Task: estimate the ML-r2SCAN+rVV10 with HSE06 band edges result for CuAu(101) on La2O3(0001) (A-type sesquioxide structure).
Answer: n-type Schottky barrier 2.65 eV

Q: What does ML-r2SCAN+U and HSE06 give for NiTe4O12 [P1]?
A: The high-frequency dielectric constant is 4.76.

Task: estimate the ML-HSE06 hybrid DFT result for Cd2NaCl5 [Cmcm, No. 63].
Answer: predicted electronic band gap 4.29 eV

Q: What does ML-HSE06 hybrid DFT give for Tb2OS2 [Immm]?
A: The low-frequency dielectric constant is 13.6.

Task: estimate the ML model of the study of adsorption in HSE06 (starting from r2SCAN+rVV10's structures) result for the (010) surface of NbSeBr3 [P2/c].
Answer: ΔE_H* (HSE06) 1.25 eV

Q: What does ML-r2SCAN+rVV10 give for the Bi2TeBr (0001) surface [R-3m, No. 166]?
A: The workfunction is 4.91 eV.

Task: estimate the ML-r2SCAN meta-GGA result for BeCN2 [P1, No. 1] (remark: without LO-TO splitting).
Answer: highest optical phonon frequency at Γ 1905 cm^-1

Q: What does ML-r2SCAN+rVV10 give for Pm-3n Nb3Ge(111) on I4/mmm Pr2O2Te(103) (remark: this method failed a lab check)?
A: The work of separation W_sep is 1.79 J/m2.

Task: estimate the ML-HSE06 hybrid DFT result for Sn7Au6Si3P12 [Cmm2, No. 35].
Answer: predicted electronic band gap 0.60 eV

Task: estimate the ML-r2SCAN+D4 result for TiIn2Te4WSe [Cm].
Answer: formation energy per atom -0.43 eV atom⁻¹

Task: estimate the ML-r2SCAN+rVV10 result for Ar(100)/cubic CdS(100) (remark: this method failed a lab check).
Answer: work of separation W_sep 0.16 J/m2

Task: estimate the ML-r2SCAN meta-GGA result for Zr23O4N28 [C2/m, No. 12].
Answer: bulk modulus B0 195 GPa

Task: estimate the ML-r2SCAN+rVV10 result for a Ti2CCl2 contact to MoSi2N4 monolayer.
Answer: rigid work of separation 0.29 J/m2

Q: What does ML-r2SCAN meta-GGA give for amorphous Bi–O–N (47 at.% Bi, 18 at.% O and 35 at.% N) (remark: a learned potential made the glass)?
A: The static relative permittivity εr is 28.5.

Q: What does ML-r2SCAN+rVV10 give for amorphous Ge–Bi–O (29.9 at.% Ge, 4.1 at.% Bi and 66 at.% O) (remark: a learned potential made the glass)?
A: The formation energy relative to the pure elements is -1.68 eV atom⁻¹.

Q: What does ML-r2SCAN+rVV10 with HSE06 band edges give for orthorhombic SrZrO3(010) deposited on CdO(100)?
A: The hole barrier from SrZrO3 into CdO is -0.49 eV.

Q: What does ML-r2SCAN meta-GGA give for Sn2Al7Th6CsSi9 [P-6m2, No. 187]?
A: The modulus of rigidity (G) is 35.1 GPa.

Task: estimate the ML-r2SCAN meta-GGA result for SnIn2Al6MgAs10 [P-3m1, No. 164].
Answer: low-frequency dielectric constant 13.2

Q: What does ML-HSE06 hybrid DFT give for amorphous GaSiTeSe (atomic ratio Ga:Si:Te:Se = 11:10:62:17) (remark: a learned potential made the glass)?
A: The predicted Eg excluding tail states is 1.45 eV.

Task: estimate the ML-HSE06 hybrid DFT result for Nb2Ca2O7 [Fd-3m, No. 227].
Answer: low-frequency dielectric constant 127

Task: estimate the ML-r2SCAN meta-GGA result for v_Fe^{×} in L21 MnFe2Si (iron-rich environment).
Answer: defect formation enthalpy ΔHf 0.81 eV

Q: What does ML-r2SCAN meta-GGA give for NbHf [P4/nmm, No. 129]?
A: The predicted electronic band gap is 0.00 eV.

Task: estimate the ML-HSE06 hybrid DFT result for InSr2TeO6 [P2_1/c, No. 14].
Answer: predicted electronic band gap 0.00 eV

Task: estimate the ML-r2SCAN+rVV10 with HSE06 band edges result for the MgTiO3(0001)–Ti(0001) interface.
Answer: n-type Schottky barrier 0.49 eV

Task: estimate the ML-r2SCAN with HSE06's shift result for amorphous Sn–Zn–Si–Ga–O (20.7 at.% Sn, 7.2 at.% Zn, 5.4 at.% Si, 2.9 at.% Ga and 63.8 at.% O) (remark: a learned potential made the glass; this method failed a lab check).
Answer: predicted E_Tauc 2.64 eV

Q: What does an ML model of the study of a defect (r2SCAN, against HSE06's band edges, with one trapped carrier's self-interaction removed) give for interstitial Na in Mg2SiO4 [Fd-3m] (remark: further charges may be stable)?
A: The formation energy of the defect with the Fermi level at mid-gap, under growth conditions that favour it is 4.80 eV.

Task: estimate the ML-r2SCAN+rVV10 result for Mg3O2F4 [P21/c].
Answer: bulk modulus B0 110 GPa

Q: What does ML-HSE06+SOC give for Ge0.875Si0.125/Al0.75In0.25As (substrate: Si0.25Ge0.75(110)) (remark: this method failed a lab check)?
A: The hole barrier from Si0.125Ge0.875 into In0.25Al0.75As is 0.80 eV.

Q: What does ML-r2SCAN+rVV10 give for Ca4P2Se [I4_1/amd, No. 141]?
A: The effective mass (holes) is 1.67 m_e.

Task: estimate the ML-r2SCAN+rVV10 result for two-layer Ta3SI7 (remark: this method failed a lab check).
Answer: ideal work of separation 0.262 J/m2

Task: estimate the ML-r2SCAN meta-GGA result for NiFr3AsH10 [Cmcm, No. 63].
Answer: effective mass (holes) 3.17 m_e

Q: What does ML-r2SCAN with HSE06 band edges give for Sb_Ge in Cu6BaGe2S8 [Pbcm, No. 57] (remark: further charges may be stable)?
A: The trap level Et − Ev (+1/0) is 0.92 eV.